crystal	theory	closest atomic contact across the interface [Å]
tetragonal LuPO4(100)/cubic GaAs(110)	ML-r²SCAN+rVV10	2.1
orthorhombic Ca2Si(100)/tetragonal ThCl4(101)	ML-r²SCAN+rVV10	2.6
orthorhombic Bi2GeO5(110)/cubic K2O(111)	ML-r²SCAN+rVV10	2.1
Pbcn BiVO4(001) on Pnma LaBO3(011)	ML-r²SCAN+rVV10	2.3
Pm-3m CoGa(110) on C2/m CoGe(100)	ML-r²SCAN+rVV10	2.3
tetragonal AgInS2(101)/hexagonal FeSn(20-21)	ML-r²SCAN+rVV10	2.3
orthorhombic GeSe(001)/cubic CaTe(100)	ML-r²SCAN+rVV10	3.0
trigonal SnS2(0001)/cubic Li2O(111)	ML-r²SCAN+rVV10	2.7
hexagonal NbB2(10-11)/orthorhombic Ni3B(011)	ML-r²SCAN+rVV10	1.9
orthorhombic BaAu2P4(001)/rhombohedral RbTbS2(0001)	ML-r²SCAN+rVV10	3.4
P-6m2 TaN(10-10) on Fm-3m TiC(100), fit 2	ML-r²SCAN+rVV10	2.0
Pm-3m ScF3(110) on P6/mmm MgB2(0001)	ML-r²SCAN+rVV10	1.8
Cmcm CaTeO4(010) on P4/mbm KAlF4(001)	ML-r²SCAN+rVV10	2.7
hexagonal PbI2(0001)/tetragonal Pb2ZrTiO6(110) [perovskite (100)]	ML-r²SCAN+rVV10	3.2
cubic NbN(100)/orthorhombic Sb2Se3(101), lattice match 2	ML-r²SCAN+rVV10	2.6
hexagonal CaIn2P2(0001)/tetragonal CuPN2(110)	ML-r²SCAN+rVV10	2.1
Pm-3m LiTl(100) on P21/m HfS3(001)	ML-r²SCAN+rVV10	2.4
tetragonal YSi2(001)/cubic Ge(110), lattice match 2	ML-r²SCAN+rVV10	2.4
cubic NaF(100)/orthorhombic HfGeTe4(010)	ML-r²SCAN+rVV10	3.2
hexagonal WC(10-10)/orthorhombic AlGaN2(100) [wurtzite (11-20)]	ML-r²SCAN+rVV10	1.5
tetragonal SnF4(001)/tetragonal SmSF(001)	ML-r²SCAN+rVV10	2.5
tetragonal YSi2(001)/orthorhombic GeSe(100)	ML-r²SCAN+rVV10	2.6
cubic Mo3Si(111)/cubic Cu(100), lattice match 3	ML-r²SCAN+rVV10	2.4
cubic ScAs(100)/rhombohedral NaHF2(01-12)	ML-r²SCAN+rVV10	2.2